Estimates, from a fitted model

Each compound, then its ML-estimated volume per atom [Å³/atom]
Cs9B3C2N4Cl2 30.5
Pr<sub>4</sub>InPt<sub>2</sub>Sn<sub>4</sub> 25.2
LaCo<sub>4</sub>O 13.68
CsGaAs<sub>3</sub>H<sub>5</sub>O<sub>12</sub> 13.05
H<sub>4</sub>C<sub>6</sub>IBrSe 15.65
TiV6Ir3O23 13.97
Li<sub>2</sub>Hf<sub>3</sub>OF<sub>12</sub> 11.56
LaTa<sub>6</sub>Te<sub>6</sub> 25.5